Estimates from a network trained on simulations for known or invented materials:

[ML-r2SCAN+rVV10 with HSE06 band edges] Pm-3m TiRu(110) on P42/mnm GeO2(100) (remark: this method failed a lab check): n-type Schottky barrier height = -0.03 eV
[ML-r2SCAN+rVV10 with HSE06 band edges] rhodium(111) contact on zinc tin phosphide (100) (remark: this method failed a lab check): n-type Schottky barrier height = 1.05 eV
[ML-r2SCAN+rVV10 with HSE06 band edges] zinc(0001) contact on SiC2N4(100) (remark: this method failed a lab check): n-type Schottky barrier height = 3.21 eV
[ML-r2SCAN+rVV10 with HSE06 band edges] cobalt monosilicide (100) contact on triclinic HZO(001) [baddeleyite (001)] (remark: this method failed a lab check): n-type Schottky barrier height = 1.47 eV
[ML-r2SCAN+rVV10 with HSE06 band edges] NbIr(110) contact on YCuO2(11-20) (remark: this method failed a lab check): n-type Schottky barrier height = 1.57 eV
[ML-r2SCAN+rVV10 with HSE06 band edges] tantalum(110) contact on zirconium(IV) nitride (100) (remark: this method failed a lab check): n-type Schottky barrier height = 0.03 eV
[ML-r2SCAN+rVV10 with HSE06 band edges] P63/mmc C(0001) on Fm-3m TmN(100) (remark: this method failed a lab check; 4f levels left out): n-type Schottky barrier height = 0.71 eV
[ML-r2SCAN+rVV10 with HSE06 band edges] Fm-3m Ag(100) on Pmn21 Ag3PSe4(010) (remark: this method failed a lab check): n-type Schottky barrier height = 0.47 eV